K2ZnP2O7 (P21/c)
functional: ML-r²SCAN+U
m<sub>h</sub>*: 11.5 m0

P63/m LaBr3(10-10) on R-3m RbLaS2(0001)
functional: ML-r²SCAN+rVV10
remark: this method failed a lab check
work of separation: 0.22 J/m^2

monoclinic Os<sub>4</sub>GeSi<sub>3</sub> (10-1) (P2<sub>1</sub>, monoclinic)
functional: ML-r²SCAN+rVV10
ionization potential (IP): 4.93 eV

tetragonal BaTiO<sub>3</sub>(100) on a hexagonal ZnO(10-10) substrate
functional: ML-r²SCAN+rVV10
remark: this method failed a lab check
work of separation: 1.72 J/m^2

InP0.5Sb0.5/In0.125Al0.875P0.875Sb0.125 on InAs(001)
functional: ML-HSE06+SOC
remark: this method failed a lab check
valence-band offset (first layer minus the second layer): 0.42 eV

junction between In<sub>0.375</sub>Al<sub>0.625</sub>As and InAs<sub>0.1875</sub>P<sub>0.75</sub>Sb<sub>0.0625</sub>, pseudomorphic on GaSb(001)
functional: ML-HSE06+SOC
remark: this method failed a lab check
conduction-band offset (second layer minus the first layer): -0.45 eV

Rb2Cu2PuS4 (C2/m)
functional: ML-r²SCAN
m<sub>h</sub>*: 1.61 m0

rhombohedral KAg<sub>3</sub>BiV<sub>3</sub>O<sub>12</sub> (R-3, rhombohedral)
functional: ML-r²SCAN
shear elastic modulus: 23.0 GPa